According to ML-r²SCAN, the La-Ta-Ba compound La₂Ta₉Ba (space group P4/mmm) has an incompressibility of 71 GPa.
At the ML-r2SCAN+rVV10 level, a (021)-oriented surface of yttrium magnesium indium selenide YMgInSe₄ (space group Cc) shows an E_surf of 0.62 J/m².